Estimates, from a fitted model

# ML-estimated highest Γ-point phonon frequency [cm⁻¹]
Ba0.4Sr0.6O1.968 | 850
SnP2 | 390
Hf3Au2O9 | 750
PdPrTe | 170
NaCuF4 | 610
Ge1.59Bi1.8236Sn0.1164Te5 | 210
In0.1Ga0.9P | 380
YbMg3 | 240
Ba0.3Ca0.7TiO3 | 760
K2Te0.95S0.05O4 | 870
Zr0.98Ti0.02O2 | 750
LaGePd (space group No. 109) | 210
IrSn3P2.7Ge0.3 (space group No. 8) | 360
LaIrPt (space group No. 109) | 210
Gd6SeO12 | 720
RbAl(KZr2)4 | 290
CdZrO3 | 650
In8Te13.4S1.6 (space group No. 15) | 260
Dy3Al0.01B0.99WO9 | 1200
K6FeBi2 | 180
MnAl12 | 360
Rb3AsS4 (rubidium thioarsenate) | 440